1L Sb2Te3 on a Ca2N electrode
functional: ML-r2SCAN+rVV10 with HSE06 band edges
remark: this method failed a lab check
n-type barrier height: -0.3 eV

MAX-phase Ti2GaN(0001) on a hexagonal Na3P(0001) substrate
functional: ML-r2SCAN+rVV10 with HSE06 band edges
remark: this method failed a lab check
n-type barrier height: -0.2 eV

Fe3Si on H-terminated diamond(111)
functional: ML-r2SCAN with HSE06 band edges
remark: this method failed a lab check
n-type barrier height: 4.9 eV

melt-quenched amorphous Si–B–Nb–O–N (16.9 at.% Si, 12 at.% B, 8.6 at.% Nb, 40.6 at.% O and 21.9 at.% N)
functional: ML-r2SCAN+rVV10
remark: a learned potential made the glass
material density: 3.1 g/cm³

NaMg2GaTe4 (C2/m)
functional: ML-r2SCAN+rVV10
predicted energy gap: 1.3 eV

Ca2AsN3 (C2/m), (10-1) facet
functional: ML-RPBE
DFT-RPBE adsorption energy E_ads of H: -0.3 eV

Ca3Al3TaSi2O14 (P321), calcium interstitial migration, ion charge: 2, path: the easiest
functional: ML-HSE06 on a learned potential's paths
migration barrier E_m: 0.5 eV

amorphous V2Zr2O9/Si interface
functional: ML-r2SCAN with hybrid band edges
remark: a learned potential made the glass; this method failed a lab check
electron injection barrier: 0.3 eV